# ML estimates for real and hypothetical materials

amorphous Ti32Ta29Ge25Bi14 oxide was studied in ML-r²SCAN+rVV10 (remark: a learned potential made the glass), where its Young's modulus equals 80 GPa. melt-quenched amorphous (TiO2)0.693(Sc2O3)0.307 was studied in ML-r²SCAN+rVV10 (remark: a learned potential made the glass), where its Young's modulus equals 131 GPa. Within ML-r²SCAN+rVV10, amorphous La81Mo19 oxynitride with 40% N (remark: a learned potential made the glass) is found to have a Young's modulus of 73 GPa. Within ML-r²SCAN+rVV10, melt-quenched amorphous (ZrO2)0.59(SiO2)0.24(HfO2)0.17 (remark: a learned potential made the glass) is found to have a Young's modulus of 119 GPa.